Every entry in this file is a machine-learned estimate of what the listed functional would return, not a calculated or measured result. Some random noise has been added.

The ML-predicted HSE06 value of the pair binding energy (energy of the isolated neutral defects minus that of the neutral pair) for the Bi_Zn substitutional defect and Sb substituting for Zn on neighbouring sites in ZnO (P63mc) is 1.2 eV.
Next is one Zn atom in an interstitial position and the Cl interstitial on neighbouring sites in Sc2O3 (Ia-3), where ML-predicted HSE06 puts the complex binding energy (sum of the two neutral formation energies minus that of the neutral pair) at about 4.77 eV.
ML-predicted r2SCAN | Cr(110)/Fe2P-type Pd2Si(10-11) with H at 10.6 atoms per nm² between film and substrate (remark: not checked against measurements) | relaxed film-substrate work of separation | 1.8 J/m²
In this work, the pairing energy (isolated neutral defects minus neutral pair, positive if bound) for a pair of adjacent defects in germanium comprising substitutional Al and one Ti atom in an interstitial position at the ML-predicted HSE06 level is about 1.6 eV.
Modelling P substituting for Si at the interface of NiSi on SiGe(110) (remark: an idealized interface) with ML-predicted r2SCAN, one finds that the interfacial segregation energy is -1.23 eV.
Turning to a single Na atom replacing Ge with one In atom in place of a host Ge atom as its nearest neighbour in germanium, the ML-predicted HSE06 binding energy (separated minus paired, all defects neutral) amounts to about 1.0 eV.
Density functional theory with ML-predicted r2SCAN puts the segregation energy (negative when the best interface site is more stable than a site inside the semiconductor) for Se on a host lattice site at the Si(001) face beneath a layer of amorphous Al0.6Nd0.4O1.5 (remark: an idealized interface; a learned potential made the glass) at about -0.8 eV.
ML-predicted HSE06 pair binding strength (energy by which the neutral pair lies below its separate neutral constituents) for the first-neighbour pair formed by a substitutional N atom and a single Ru interstitial in diamond: 4.81 eV.
For a single P atom replacing Cd with the C_Cd substitutional defect as its nearest neighbour in CdTe (remark: all defects neutral), the defect-pair binding energy expected from ML-predicted HSE06 is 0.64 eV.
Entry for Ta at a site normally held by Si paired with a single Cd atom replacing Si at nearest-neighbour distance in silicon (remark: all defects neutral): ML-predicted HSE06 defect-defect binding energy = 1.1 eV.
For the Zn interstitial at the plane of contact between amorphous B0.9Hf0.1O1.55 and Si(001) (remark: an idealized interface; a learned potential made the glass), the best-site segregation energy expected from ML-predicted r2SCAN is about -0.96 eV.
ML-predicted HSE06 | Bi at a site normally held by O directly beside the Si-on-O substitution in In2O3 | binding energy (neutral pair relative to its separate neutral parts, positive if bound) | -0.2 eV
The table lists the ML-predicted HSE06 pair stabilization energy (energy saved by combining two neutral defects into a neutral complex) for Ge (Fd-3m) with a single Si atom replacing Ge sitting right next to La at a site normally held by Ge as 0.22 eV.
For the neutral-pair binding energy (positive when the pair is more stable than its separate neutral parts) of WSe2 (P63/mmc) with C occupying one Se site sitting right next to interstitial Zn, ML-predicted HSE06 yields about 2.5 eV.
